Machine-learning estimates, not calculations

cubic ZnAl$_{2}$S$_{4}$(100) on triclinic HfZrO$_{4}$(001) [baddeleyite (001)] / estimated r2SCAN+rVV10 / work per unit area to separate the interface into two free surfaces: 1.47 J/m²
rhombohedral Y$_{2}$C(10$\bar{1}$4) on monoclinic La$_{2}$SiO$_{5}$(100) / estimated r2SCAN+rVV10 (remark: this method failed a lab check: work of separation) / work per unit area to separate the interface into two free surfaces: 1.46 J/m²
cubic ZnS(110) on rhombohedral GaF$_{3}$(0001) / estimated r2SCAN+rVV10 / work per unit area to separate the interface into two free surfaces: 0.63 J/m²
Re(0001)–rock salt-structured TaN(110) interface / estimated r2SCAN+rVV10 (remark: this method has passed no lab check, and failed one on pairs that react) / reversible work per unit area to separate the interface into two free surfaces: 4.84 J/m²
hexagonal Hf$_{2}$S(10$\bar{1}$2) on tetragonal Na$_{4}$OI$_{2}$(001) / estimated r2SCAN+rVV10 (remark: this method failed a lab check: work of separation) / work per unit area to separate the interface into two free surfaces: 0.52 J/m²
Imm2 Cu2GeTe3(010) on R-3m Ca2AsI(10-14) / estimated r2SCAN+rVV10 (remark: this method failed a lab check: work of separation) / work per unit area to separate the interface into two free surfaces: 0.63 J/m²
Fm3̄m thallium hexachloroplatinate (111)/P3̄m1 lanthanum oxysulfide (0001) stack / estimated r2SCAN+rVV10 / work per unit area to separate the interface into two free surfaces: 0.6 J/m²
cubic LaSn$_{3}$(111) on trigonal HfSe$_{2}$(0001) / estimated r2SCAN+rVV10 (remark: this method failed a lab check: work of separation) / work per unit area to separate the interface into two free surfaces: 0.56 J/m²